Machine-learning estimates

* tetragonal ZnGaI4 (space group I-4, tetragonal): ML-r2SCAN+rVV10 and r2SCAN strongest infrared line's intensity 181 km/mol
* orthorhombic K2Sn3Se3S (space group Fdd2, orthorhombic): ML-r2SCAN+rVV10 and r2SCAN strongest infrared line's intensity 488 km/mol
* triclinic BMo3W2Se8S4 (space group P1, triclinic): ML-r2SCAN+rVV10 and r2SCAN strongest infrared line's intensity 140 km/mol
* orthorhombic Ba5Cr3O14 (space group Cmce, orthorhombic): ML-r2SCAN strongest infrared line's intensity 2218 km/mol
* triclinic BaSnCs2O2Te2 (space group P-1, triclinic): ML-r2SCAN strongest infrared line's intensity 628 km/mol
* tetragonal La7YO12 (space group I4, tetragonal): ML-r2SCAN and HSE06 strongest infrared line's intensity 4417 km/mol
* orthorhombic Na2NiInF7 (space group Imma, orthorhombic): ML-r2SCAN+U and HSE06 strongest infrared line's intensity 317 km/mol
* monoclinic YNaSeS (space group P2_1, monoclinic): ML-r2SCAN strongest infrared line's intensity 356 km/mol
* monoclinic RbPuSnSe3 (space group P2_1/m, monoclinic): ML-r2SCAN+rVV10 and r2SCAN strongest infrared line's intensity 305 km/mol
* cubic Sr6VO8 (space group Fm-3m, cubic): ML-r2SCAN+U and HSE06 strongest infrared line's intensity 4317 km/mol
* Cu2MgTiO4 (space group C2/c): ML-r2SCAN strongest infrared line's intensity 1708 km/mol
* orthorhombic Cs2TeO4 (space group Pnma, orthorhombic): ML-r2SCAN strongest infrared line's intensity 432 km/mol
* monoclinic Bi4Te3Se3 (space group Cm, monoclinic): ML-r2SCAN+rVV10 and r2SCAN strongest infrared line's intensity 1610 km/mol
* rhombohedral CdAl4Sb4Se (space group R3m, rhombohedral): ML-r2SCAN+rVV10 and r2SCAN strongest infrared line's intensity 1075 km/mol
* hexagonal KNbW6S14 (space group P-6, hexagonal): ML-r2SCAN strongest infrared line's intensity 138 km/mol
* monoclinic MgGaSbO5 (space group C2/c, monoclinic): ML-r2SCAN strongest infrared line's intensity 861 km/mol
* monoclinic Ba2InNbO6 (space group P2_1/c, monoclinic): ML-r2SCAN strongest infrared line's intensity 1891 km/mol
* monoclinic CdCaAlF7 (space group P2/c, monoclinic): ML-r2SCAN strongest infrared line's intensity 430 km/mol
* monoclinic RbIn2AgSe2S2 (space group P2_1, monoclinic): ML-r2SCAN+rVV10 and r2SCAN strongest infrared line's intensity 254 km/mol
* orthorhombic SrLu2O4 (space group P2_12_12_1, orthorhombic): ML-r2SCAN strongest infrared line's intensity 982 km/mol
* monoclinic CaBrCl (space group C2, monoclinic): ML-r2SCAN+U+rVV10 and HSE06 strongest infrared line's intensity 169 km/mol
* orthorhombic Ra3SrO4 (space group Cmmm, orthorhombic): ML-r2SCAN strongest infrared line's intensity 1455 km/mol
* monoclinic SrGaSbO5 (space group C2/c, monoclinic): ML-r2SCAN strongest infrared line's intensity 905 km/mol
* orthorhombic Al4V8S9O9 (space group I2_12_12_1, orthorhombic): ML-r2SCAN+U and HSE06 strongest infrared line's intensity 2940 km/mol